Values estimated by a neural network for real and hypothetical materials (not simulated directly)

With ML-r2SCAN meta-GGA, we obtain for a TiIr<sub>3</sub>/zinc sulfide (110) Schottky contact an interface energy of 1.08 J/m².